Estimated by a model fitted to DFT

{"formula": "trigonal ZrTe₂(0001) deposited on cubic C(111)", "xc": "ML-predicted r²SCAN+rVV10", "remark": "this method failed a lab check: work of separation", "ideal work of separation [J/m^2]": 1.05}
{"formula": "cubic SnTe(110) deposited on skutterudite CoSb₃(110)", "xc": "ML-predicted r²SCAN+rVV10", "ideal work of separation [J/m^2]": 1.11}
{"formula": "P-31m CaSb2O6(10-11) on P-3m1 SrZn2P2(0001)", "xc": "ML-predicted r²SCAN+rVV10", "ideal work of separation [J/m^2]": 0.99}
{"formula": "α-Ga(111) deposited on hexagonal WN(10-12)", "xc": "ML-predicted r²SCAN+rVV10", "ideal work of separation [J/m^2]": 3.32}
{"formula": "AlB2-type YSi₂(10-11) deposited on tetragonal MnGa(001)", "xc": "ML-predicted r²SCAN+rVV10", "ideal work of separation [J/m^2]": 2.86}
{"formula": "B2 TiTc(111) deposited on rhombohedral InF₃(01-12)", "xc": "ML-predicted r²SCAN+rVV10", "remark": "this method failed a lab check: work of separation", "ideal work of separation [J/m^2]": 2.34}
{"formula": "hexagonal Mo₂GaC(0001) deposited on MAX-phase Ti₂AlN(0001)", "xc": "ML-predicted r²SCAN+rVV10", "ideal work of separation [J/m^2]": 6.38}
{"formula": "orthorhombic FeB(210) deposited on tetragonal Sr₂Nb₅O₉(001)", "xc": "ML-predicted r²SCAN+rVV10", "ideal work of separation [J/m^2]": 1.69}